Surrogate-model predictions

With ML-r²SCAN, we obtain for MnCo2Ni3 [Pmmm] a largest spin magnetic moment in an atom-centered sphere of 3.4 μB.
Calculations on K2USnTe4 [P2/m] with ML-r²SCAN+rVV10 yield a largest spin magnetic moment in an atom-centered sphere of 2.2 μB.
Calculations on MgCo2P2 (magnesium cobalt phosphide) [I4/mmm] with ML-r²SCAN yield a largest spin magnetic moment in an atom-centered sphere of 0.6 μB.
Calculations on MnAg2Ge (manganese silver germanide) [Cmcm] with ML-r²SCAN yield a largest spin magnetic moment in an atom-centered sphere of 4.1 μB.